Approximate values from a learned model for possibly hypothetical materials (not simulated directly):

formula  symmetry  functional  Re εr at 633 nm wavelength
Y2Zn2Ge  C2/m, No. 12  ML-r2SCAN  1
Zr2Ru5GaB2  P4/mbm, No. 127  ML-r2SCAN  13
Ca2Si5Al3  P-4m2, No. 115  ML-r2SCAN  6
Sc6Pd5Ag  Immm  ML-r2SCAN  -5
LiMgHfB6  P-6m2, No. 187  ML-r2SCAN  2
Mg3CuNi7Sb3Pt7  P-62m, No. 189  ML-r2SCAN  -5
Hf2CoIn  C2/m, No. 12  ML-r2SCAN  2
La9Ni6Ge12Pb3C  R-3m  ML-r2SCAN  4
Y2Cu4Al3  Cmce, No. 64  ML-r2SCAN  -7
Sr3Rh2As4  C2/m, No. 12  ML-r2SCAN  1
Mg9GaNi3Pt2  Cm, No. 8  ML-r2SCAN  -8
La3Ag2Y7  R-3m, No. 166  ML-r2SCAN  -6
Ba6ZrGa5  Cmmm  ML-r2SCAN  -6
V2Cu4MoW  P3m1  ML-r2SCAN  -1
K2Er6Sc7Sb8Te9  Immm, No. 71  ML-r2SCAN+rVV10  10
La14In15H2Ir6Pb  I4/mmm  ML-r2SCAN  -1